Estimated by a model fitted to DFT

According to ML-estimated r2SCAN+rVV10, the VTc(110) [Pm3̄m]/ZrOS(110) [P2₁3] interface (remark: this method failed a lab check: work of separation) has a work of separation W_sep of 2.26 J/m².
According to ML-estimated r2SCAN+rVV10, the Th(100) [Fm3̄m]/HfB₂(112̄0) [P6/mmm] interface has a work of separation W_sep of 3.95 J/m².
At the ML-estimated r2SCAN+rVV10 level, the Ti₂N(110) [P4₂/mnm]/Pd₂B(101) [Pnnm] interface shows a work of separation W_sep of 4.42 J/m².
At the ML-estimated r2SCAN+rVV10 level, the IrSb₃(110) [Im3̄]/KErTe₂(101̄4) [R3̄m] interface shows a work of separation W_sep of 0.76 J/m².
At the ML-estimated r2SCAN+rVV10 level, the Y₅Si₃(0001) [P6₃/mcm]/TlInTe₂(100) [I4/mcm] interface (remark: this method failed a lab check: work of separation) shows a work of separation W_sep of 1.81 J/m².
According to ML-estimated r2SCAN+rVV10, P63/mcm Ti5Si3(10-11) on Im-3m Fe(110) has a work of separation W_sep of 4.17 J/m².
According to ML-estimated r2SCAN+rVV10, the NaInS₂(101̄4) [R3̄m]/Rb₂Se(110) [Fm3̄m] interface has a work of separation W_sep of 0.46 J/m².
According to ML-estimated r2SCAN+rVV10, the V(100) [Im3̄m]/ZrPtGe(100) [Pnma] interface has a work of separation W_sep of 3.77 J/m².
At the ML-estimated r2SCAN+rVV10 level, Fddd InOF(101) on F-43m InAs(110) shows a work of separation W_sep of 0.88 J/m².
According to ML-estimated r2SCAN+rVV10, P63/mmc Ti2AlN(0001) on F-43m ThNiSn(110) (remark: this method failed a lab check: work of separation) has a work of separation W_sep of 3.14 J/m².
At the ML-estimated r2SCAN+rVV10 level, the CoPt(101) [P4/mmm]/RuTe₂(111) [Pa3̄] interface (remark: this method failed a lab check: work of separation) shows a work of separation W_sep of 1.97 J/m².
According to ML-estimated r2SCAN+rVV10, the InSe(0001) [R3m]/La₂O₂S(0001) [P3̄m1] interface has a work of separation W_sep of 0.4 J/m².
According to ML-estimated r2SCAN+rVV10, the Sc₂C(0001) [P3̄m1]/TbZn(100) [Pm3̄m] interface has a work of separation W_sep of 2.32 J/m².
According to ML-estimated r2SCAN+rVV10, the Ti₅Si₄(001) [P4₁2₁2]/TiAlN₂(110) [P4/mmm] [rock salt (100)] interface has a work of separation W_sep of 2.47 J/m².
According to ML-estimated r2SCAN+rVV10, the HfRu(110) [Pm3̄m]/CuS₂(110) [Pa3̄] interface has a work of separation W_sep of 3.61 J/m².
According to ML-estimated r2SCAN+rVV10, the ScPt₃(100) [Pm3̄m]/NbIr(101) [P4/mmm] interface has a work of separation W_sep of 4.48 J/m².